# A fitted model's guesses for materials that may not exist

Within ML-HSE06, on the structure from r2SCAN+U, Ti2BiTlO6 (space group R3m, #160) is found to have an electronic permittivity of 6.00.